SnHfIn2 [P4/mmm], (1 1 1) face by ML-RPBE -> RPBE-calculated chlorine adsorption energy ΔE_Cl* -1.42 eV
YPd5Si [P4/mmm], (0 0 1) face by an ML model of the study of adsorption in HSE06+D4 (starting from r2SCAN+rVV10's structures) -> O adsorption energy (HSE06+D4) -0.20 eV
Ga2O3 [C2/m], (100) surface by an ML model of the study of adsorption in HSE06 (starting from r2SCAN's structures) -> ΔE_ads(NH3) at the HSE06 level -0.82 eV
ZrCoSi3 [Cmmm], (311) surface by ML-RPBE -> ΔE_OH* (RPBE) -1.12 eV